# Machine-learning estimates for known or invented materials

Compound, Method, Shortest film–substrate distance [Å]
"Fd-3m Si(100) covered by I-42d AgAlSe2(101), lattice match 2", ML-r²SCAN+rVV10, 2.33